Machine-learning estimates, not calculations

## Fd-3m LaRh2(110) on Fm-3m GeTe(110)
ML-estimated r2SCAN+rVV10 results
remark: this method failed a lab check: work of separation
W_sep: 2.48 J/m²

## rock-salt indium monotelluride (111)/titanium disilicide (111) [Fddd]
ML-estimated r2SCAN+rVV10 results
W_sep: 1.15 J/m²

## tetragonal tantalum dioxide (100)/chalcopyrite silver gallium telluride (101)
ML-estimated r2SCAN+rVV10 results
remark: this method failed a lab check: work of separation
W_sep: 0.43 J/m²

## L12 trinickel silicide (111)/MAX-phase Zr2InN (0001)
ML-estimated r2SCAN+rVV10 results
W_sep: 4.76 J/m²

## tetragonal diiron boride (001)/rhombohedral PtTe (0001)
ML-estimated r2SCAN+rVV10 results
W_sep: 1.95 J/m²

## tetragonal tantalum dioxide (100)/bcc sodium (111)
ML-estimated r2SCAN+rVV10 results
W_sep: 0.92 J/m²

## Fm-3m ZrC(100) on P63/mmc MnSb(10-10)
ML-estimated r2SCAN+rVV10 results
W_sep: 1.59 J/m²

## orthorhombic Cu2SnTe3 (101)/cubic Laves phase NdPt2 (100)
ML-estimated r2SCAN+rVV10 results
W_sep: 2.11 J/m²

## rhombohedral bismuth ferrite (11-20)/fluorite thorium dioxide (110)
ML-estimated r2SCAN+rVV10 results
W_sep: 1.67 J/m²

## orthorhombic aluminum tantalate (010)/rhombohedral AgScO2 (01-12)
ML-estimated r2SCAN+rVV10 results
W_sep: 1.54 J/m²

## P63/mmc AuSn(0001) on Fm-3m Ag(100)
ML-estimated r2SCAN+rVV10 results
W_sep: 1.91 J/m²

## Cmcm Hf3AlN(001) on P42/mnm CoGa3(100)
ML-estimated r2SCAN+rVV10 results
W_sep: 2.93 J/m²